Values estimated by a neural network for known or invented materials (not first-principles results):

- MnPd4CuY2 (P4/mmm, no. 123): ML-r²SCAN elastic modulus (E) 93 GPa
- BeMoO4 (P1): ML-r²SCAN elastic modulus (E) 47.6 GPa